Surrogate-model predictions

formula; method; remark; interface separation energy [J m-2]
Ni (100) deposited on Yb3Si5 (10-11); ML-predicted r2SCAN+rVV10; -; 3.68
Pr2O2Te (101) deposited on YPO4 (100); ML-predicted r2SCAN+rVV10; -; 0.66
MgTiO3 (0001) deposited on BaZrO3 (110); ML-predicted r2SCAN+rVV10; -; 1.32
tetragonal PbTiO3 (210) deposited on KCl (110); ML-predicted r2SCAN+rVV10; -; 0.68
MoSi2 (101) deposited on SiO2 (101) (P41212); ML-predicted r2SCAN+rVV10; this method failed a lab check: work of separation; 2.25
Ni3Ge (100) deposited on Mo5Si3 (110); ML-predicted r2SCAN+rVV10; -; 5.25
Fm-3m Au(100) on Fm-3m Co2MnSn(110); ML-predicted r2SCAN+rVV10; -; 2.81
CuAu3 (111) deposited on Hf3AlN (001); ML-predicted r2SCAN+rVV10; -; 3.35